Predictions of a model fitted to DFT for real and hypothetical materials (not calculations)

With ML-DFT-r2SCAN, we obtain for Bi4Ta5 (No. 87) a bulk resistivity at room temperature of 58 micro-ohm cm.
With ML-DFT-r2SCAN, we obtain for NbHoB4 (No. 191) a bulk resistivity at room temperature of 8.3 micro-ohm cm.
With ML-DFT-r2SCAN, we obtain for Ta11Si8 (No. 62) a bulk resistivity at room temperature of 108 micro-ohm cm.
Calculations on NbSb (No. 229) with ML-DFT-r2SCAN yield a bulk resistivity at room temperature of 29.3 micro-ohm cm.
With ML-DFT-PBEsol, we obtain for In3AuY (No. 107) a bulk resistivity at room temperature of 23.8 micro-ohm cm.
With ML-DFT-r2SCAN, we obtain for Ga2ZnLi2 (No. 166) a bulk resistivity at room temperature of 14.9 micro-ohm cm.
With ML-DFT-PBEsol, we obtain for PtMnSb (No. 216) a bulk resistivity at room temperature of 13.4 micro-ohm cm.
Calculations on Be2Al3B4 (No. 71) with ML-DFT-r2SCAN yield a bulk resistivity at room temperature of 6.8 micro-ohm cm.